Surrogate-model predictions for real and hypothetical materials

ML-DFT (r2SCAN) gives YVGe (No. 167) a cohesive energy with SOC of 4.79 eV atom⁻¹.

ML-DFT (r2SCAN) predicts that La3Y3Zn16Ni3Pd3 (No. 8) has a cohesive energy with SOC of 3.09 eV atom⁻¹.

ML-DFT (r2SCAN) gives MgTi2WO8 (No. 12) a cohesive energy with SOC of 6.39 eV atom⁻¹.

ML-DFT (r2SCAN) predicts that Zn2In28GaSn (No. 38) has a cohesive energy with SOC of 2.17 eV atom⁻¹.

ML-DFT (r2SCAN) gives La12Zn8Ir13Pt13 (No. 187) a cohesive energy with SOC of 5.36 eV atom⁻¹.

ML-DFT (r2SCAN) predicts that TiPdAlSi (No. 216) has a cohesive energy with SOC of 4.75 eV atom⁻¹.

ML-DFT (r2SCAN) predicts that LaPdGe (No. 44) has a cohesive energy with SOC of 4.91 eV atom⁻¹.

ML-DFT (r2SCAN) predicts that TlPb4Se5 (No. 131) has a cohesive energy with SOC of 2.63 eV atom⁻¹.

ML-r²SCAN+rVV10 gives TaN2Br (Cmcm) a cohesive energy with SOC of 5.71 eV atom⁻¹.

ML-DFT (r2SCAN) predicts that MgTi7SnBi7Rh8 (P-1) has a cohesive energy with SOC of 4.36 eV atom⁻¹.

ML-DFT (r2SCAN) predicts that Sc2Tc3Ga (No. 194) has a cohesive energy with SOC of 5.29 eV atom⁻¹.

ML-r²SCAN+rVV10 predicts that TlSnBr2F (No. 11) has a cohesive energy with SOC of 2.97 eV atom⁻¹.

ML-DFT (r2SCAN) gives Hf6Pt5Ge (No. 10) a cohesive energy with SOC of 6.49 eV atom⁻¹.

ML-r²SCAN+rVV10 predicts that RbCr5Te8 (C2/m) has a cohesive energy with SOC of 3.24 eV atom⁻¹.

ML-DFT (r2SCAN) gives La2Sc2Mn9AlCu4 (No. 139) a cohesive energy with SOC of 3.70 eV atom⁻¹.

ML-r²SCAN+rVV10 predicts that Rb3O2Br10 (No. 2) has a cohesive energy with SOC of 2.30 eV atom⁻¹.

ML-DFT (r2SCAN) gives Ca2Ag2Au3 (No. 12) a cohesive energy with SOC of 3.46 eV atom⁻¹.

ML-DFT (r2SCAN) predicts that La2CuP2O (C2/m) has a cohesive energy with SOC of 5.50 eV atom⁻¹.

ML-DFT (r2SCAN) predicts that HfTaMgC (P-6m2) has a cohesive energy with SOC of 6.13 eV atom⁻¹.

ML-DFT (r2SCAN) gives BaIn6Ge (No. 33) a cohesive energy with SOC of 2.64 eV atom⁻¹.

ML-DFT (r2SCAN) predicts that NaPaGeO5 (No. 15) has a cohesive energy with SOC of 5.86 eV atom⁻¹.

ML-DFT (r2SCAN) gives GaNbWS5 (Cmce) a cohesive energy with SOC of 4.88 eV atom⁻¹.

ML-r²SCAN+rVV10 predicts that Rb6Sn5I6F10 (No. 12) has a cohesive energy with SOC of 3.50 eV atom⁻¹.

ML-DFT (r2SCAN) gives LiLaPH (No. 129) a cohesive energy with SOC of 3.96 eV atom⁻¹.